Estimates, from a fitted model

For each compound: ML-estimated enthalpy of formation ΔH_f [eV per atom]; ML-estimated heat conductivity [W/(m K)]; ML-estimated bulk modulus B [GPa]
AgO8PrW2 = -2.36 1.5 110
ClRuTe = -0.59 5.2 73
Ni2SiTi = -0.66 11 180
O6Sm = -1.15 1.5 33
Bi2Se1.83Te1.17 = -0.23 1.0 42
ZrCu3 = -0.17 31 120
Cl6Rb2Si = -1.86 0.78 13
InO3Rh = -1.42 8 210